ML estimates for materials that may not exist

With ML-r2SCAN, we obtain for crystalline Tl3AgC4/a-ZrO2 (remark: a learned potential made the glass) a rigid work of separation of 0.93 J m-2.

Calculations on Lu3Mo/a-ZrO2 with ML-r2SCAN (remark: a learned potential made the glass) yield a rigid work of separation of 4.43 J m-2.

Calculations on crystalline osmium/a-ZrO2, interfacial oxygen 7 nm⁻² with ML-r2SCAN (remark: a learned potential made the glass) yield a rigid work of separation of 1.66 J m-2.

Calculations on crystalline Nb3Au/a-HfO2 with ML-r2SCAN (remark: a learned potential made the glass) yield a rigid work of separation of 2.92 J m-2.